None of the values below was calculated or measured; each is a machine-learned estimate of what the named method would yield. Some random noise has been added.

The ML-predicted hybrid DFT (HSE06) Eb for neutral defects (energy cost of separating the pair) for the gold interstitial adjacent to the palladium interstitial in C-type Y2O3 is about 3.95 eV.
In this work, the binding energy of the complex (neutral defects, positive if bound) for F substituting for As complexed with Al substituting for Ga (F$_{\mathrm{As}}$–Al$_{\mathrm{Ga}}$) in cubic gallium arsenide at the ML-predicted hybrid DFT (HSE06) level is 1.1 eV.
For the Cd_C-Zr_i complex in C (carbon) (Fd-3m), we find the ML-predicted hybrid DFT (HSE06) pairing energy (neutral defects, energy cost of separating the pair) to be about 6.08 eV.
The ML-predicted hybrid DFT (HSE06) value of the pair binding energy (neutral pair from neutral constituents, positive if bound) for the Pt$_{\mathrm{La}}$–Zn$_{\mathrm{i}}$ complex in hexagonal La$_2$O$_3$ (P-3m1) is about 2.7 eV.
In ML-predicted hybrid DFT (HSE06), the pair binding energy for neutral pair from neutral constituents (energy released on pairing) associated with a substitutional Ga impurity at the Be site neighboring a substitutional Cl impurity at the O site in wurtzite BeO is 1.2 eV.
The ML-predicted hybrid DFT (HSE06) functional places the defect-defect binding energy for Fe on the W sublattice paired with the Se monovacancy at nearest-neighbour distance in 1L-WSe2 (remark: all defects neutral) at 1.2 eV.
Method: ML-predicted hybrid DFT (HSE06); property: binding energy E_b (neutral defects, isolated defects minus complex); structure: Sb on C's site next to interstitial Sc in 4H-SiC (P63mc); value: 1.0 eV.
We consider Br on N's site next to Mg on B's site in h-BN (P63/mmc), for which the ML-predicted hybrid DFT (HSE06) binding energy (energy cost of separating the pair) for neutral defects is 6.93 eV.
For an In–Zr defect pair (InY–ZrY) in cubic Y2O3 (Ia-3), the ML-predicted hybrid DFT (HSE06) binding energy (positive if they attract) (between neutral defects) is 0.8 eV.
With the ML-predicted hybrid DFT (HSE06) functional, the binding energy (neutral pair relative to its separate neutral parts, positive if bound) for the nearest-neighbour configuration of an adsorbed Hf atom and an added S atom on top of the layer in 1L-MoTe2 works out to about 1.4 eV.
